Machine-learning estimates, not calculations

formula, functional, interfacial work of separation [J m⁻²]
P-6m2 NbN(10-12) on P42/mnm V8N(100), surrogate r2SCAN+rVV10, 5.15
P6/mmm MgB2(10-10) on P63/mmc NiAs(10-10), surrogate r2SCAN+rVV10, 1.8